ML estimates (not simulated directly).

We ran ML-r2SCAN+rVV10 with HSE06 band edges on the Ti4O5(100) [I4/m]/InSe(0001) [P-6m2] interface (remark: this method failed a lab check) and found that its electron injection barrier is 0.42 eV. When the potassium lanthanum copper oxide KLa2CuO4 (space group #164) is calculated with ML-r2SCAN+U, the estimated band gap is 3.23 eV. We ran ML-hybrid DFT (HSE06) on CsK(ClO4)2 (space group C2/c) and found that its ε∞ is 2.17. When GaS monolayer contacted by MoSi2(110) is calculated with ML-r2SCAN+rVV10, the unrelaxed W_sep is 0.58 J/m2. We ran ML-r2SCAN with HSE06 band edges on S on the Sb site in Cu6Sb4S9 (space group #1) (optimal growth conditions for forming the defect) (remark: further charges may be stable) and found that its defect formation energy with EF halfway between the VBM and CBM is 1.45 eV. We ran ML-DFT (r2SCAN) on the (1 0 0) surface plane of iron nickel germanide Fe2NiGe2 (space group #62) and found that its surface energy per unit area is 1.47 J/m2. We ran ML-r2SCAN+rVV10 on Fm-3m Fe3Al(111) on F-43m ZnS(110) (remark: this method failed a lab check) and found that its work of separation W_sep is 1.92 J/m2. When DyYGe4O11 (space group #4) is calculated with ML-DFT (r2SCAN), the static relative permittivity is 9.6. We ran ML-hybrid DFT (HSE06) on the (10-10) surface of SrP2O6 (space group P-31m) (from the bulk band edges) and found that its VBM depth below vacuum is 9.41 eV. When Sr16V7WI32 (space group P3) is calculated with ML-r2SCAN+U, the shear modulus μ is 9.4 GPa. We ran ML-DFT (PBEsol) on Y3Mg6InHg4H2Pt4 (space group #139) and found that its enthalpy of formation is -0.64 eV/atom. We ran ML-r2SCAN+rVV10 on the (0 1 0) surface plane of potassium sodium gallium arsenide K2NaGaAs2 (space group #72) and found that its VBM depth below vacuum is 2.23 eV. We ran ML-r2SCAN+rVV10 on 2L-MgPTe3 (remark: this method failed a lab check) and found that its ideal work of separation is 0.247 J/m2. When a film of CdCl2(0001) [R-3m] on ZrAs2(001) [P4/nmm] is calculated with ML-r2SCAN+rVV10 (remark: this method failed a lab check), the work of separation W_sep is 0.30 J/m2. When the neutral O vacancy in zinc aluminum oxide ZnAl2O4 (space group #4) (O-rich regime) is calculated with ML-r2SCANh, the E_f is 5.82 eV. We ran ML-r2SCAN with HSE06 band edges on a PdTe/6H-SiC(0001) Schottky contact (remark: this method failed a lab check) and found that its electron injection barrier is 0.99 eV.